Task: estimate the ML-r2SCAN+rVV10 result for orthorhombic bismuth metasilicate (100) with a cubic silver bromide (100) overlayer (remark: this method failed a lab check).
Answer: ideal work of separation (W_sep) 0.7 J/m2

Task: estimate the ML-HSE06 result for Be₂Al₃BTe₈ (P1).
Answer: predicted band gap Eg 2.0 eV

Task: estimate the ML-r2SCAN+U+rVV10 result for BaZr₂Ni₃C₂O₁₂ (Cm).
Answer: predicted band gap Eg 3.2 eV

Task: estimate the ML-r2SCAN+rVV10 result for a single Ir ↔ Sn site swap in K-Ir-Ag-Sn compound K₄IrAgSn₉ (Fmm2) (charge: 0).
Answer: formation energy of a close antisite pair 2.1 eV

Q: What does ML-r2SCAN give for Cr2Te4O11 (P21/c)?
A: The K0 is 55 GPa.

Task: estimate the ML-r2SCAN+rVV10 with HSE06 band edges result for zirconium carbide (100)/ML tin monosulfide (remark: this method failed a lab check).
Answer: Ec − EF at the interface 1.2 eV

Q: What does ML-r2SCAN give for Gd2Ag2SeS3 (P2/c)?
A: The K0 is 65 GPa.

Q: What does ML-r2SCAN+rVV10 give for NH4HPtO3 (Pccn)?
A: The predicted band gap Eg is 2.2 eV.

Q: What does ML-r2SCAN with HSE06 band edges give for F_S in SO₂ (P4₁2₁2) (under the most favorable growth conditions for the defect) (remark: further charges may be stable)?
A: The formation energy with the Fermi level at midgap is 1.4 eV.

Task: estimate the ML-r2SCAN+rVV10 with HSE06 band edges result for antifluorite dirhodium phosphide (111) on top of monoclinic yttrium orthosilicate (10-1) (remark: this method failed a lab check).
Answer: Ec − EF at the interface 2.8 eV

Task: estimate the ML-r2SCAN result for O and Si on each other's sites in Be2SiO4 (Pnma) (charge: 0).
Answer: formation energy of a close antisite pair 12.7 eV

Task: estimate the ML-r2SCAN result for La₃Co₅GeAu₂ (P4/mmm).
Answer: free-carrier plasma frequency 2.4 eV

Task: estimate the ML-r2SCAN+rVV10 with HSE06 band edges result for N on Te's site in AgHg2AlTe4 (I-42m) (remark: further charges may be stable).
Answer: (0/-1) level relative to the valence band maximum 0.0 eV

Task: estimate the ML-r2SCAN+rVV10 result for the (11-20) surface of TlAcSe2 (R-3m).
Answer: ionization energy 4.6 eV

Task: estimate the ML-HSE06 result for PbSnGeBr₆ (P4₂nm).
Answer: predicted band gap Eg 2.6 eV

Task: estimate the ML-r2SCAN result for Ta3AgGe2O12 (R-3m).
Answer: shear modulus 95 GPa

Task: estimate the ML-r2SCAN result for V_Fe× in Fe-Cu compound FeCu₈ (I4/mmm) (Fe-rich).
Answer: energy of formation 0.7 eV

Q: What does ML-r2SCAN give for the barium beryllium mercury oxide Ba₂BeHgO₄ (P-1)?
A: The shear modulus is 24 GPa.

Q: What does ML-r2SCAN+rVV10 give for MgBa2Al (P4/mmm)?
A: The predicted band gap Eg is 0.0 eV.

Task: estimate the ML-HSE06 + spin-orbit coupling result for In0.125Al0.75Ga0.125N/In0.1875Al0.8125N on GaN(10−10) (remark: this method failed a lab check).
Answer: ΔEv (first layer relative to the second layer) -0.1 eV

Q: What does ML-r2SCAN+rVV10 give for amorphous ZnSnOx (Zn:Sn = 86:14) (remark: a learned potential made the glass)?
A: The Young's modulus is 99 GPa.

Task: estimate the ML-r2SCAN result for Ba₃Ag₅B₁₈W₃ (Cmcm).
Answer: K0 131 GPa

Task: estimate the ML-r2SCAN result for BiInSn2O8 (Immm).
Answer: predicted band gap Eg 0.3 eV

Task: estimate the ML-r2SCAN result for the (111) surface plane of calcium rhodium boride Ca₂Rh₆B (Fm-3m).
Answer: CH₃ adsorption energy using the regularized-restored SCAN (r²SCAN) functional 0.1 eV

Task: estimate the ML-r2SCAN result for Pr₂Y₅Mg₂Sn₁₃P₂ (P31m) (remark: 4f levels left out).
Answer: predicted band gap Eg 0.0 eV

Task: estimate the ML-r2SCAN+U result for the rubidium lithium iron chloride Rb₂LiFeCl₆ (Fm-3m).
Answer: hole mass 1.9 m0

Q: What does ML-r2SCAN+rVV10 give for Fd-3m YPt2(110) on R-3m Sb2Te2Se(0001) (remark: this method failed a lab check)?
A: The ideal work of separation (W_sep) is 1.5 J/m2.

Q: What does ML-r2SCAN with HSE06 band edges give for NbPt2 on Si(001), with segregated W (remark: this method failed a lab check)?
A: The Ec − EF at the interface is 0.6 eV.

Task: estimate the ML-r2SCAN+rVV10 result for CsK₂CuBiP (P2₁/m).
Answer: hole mass 1.2 m0

Task: estimate the ML-r2SCAN result for the lanthanum platinum iridium oxide LaPtIr₂O₆ (Cmmm).
Answer: E_form -1.4 eV/atom

Task: estimate the ML-r2SCAN result for Sc₃RuC₄ in contact with zinc oxide (10-10).
Answer: γ_int -2.7 J/m2

Task: estimate the ML-r2SCAN result for Ga₂Ge₂O₇ (P2/m).
Answer: K0 145 GPa